Estimated by a model fitted to DFT

HfO2 [Pca21], La on Hf's site next to Mn on Hf's site / ML-DFT-HSE06 / binding energy ((La_{Hf}–Mn_{Hf})³⁻ from La_{Hf}⁻ + Mn_{Hf}²⁻, energy cost of separating the pair): -0.12 eV
2H-WS2 [P63/mmc], Mo on W's site next to Sr on W's site / ML-DFT-HSE06 (remark: shallow levels aren't counted) / (−/2−) thermodynamic transition level above the valence band edge: 0.77 eV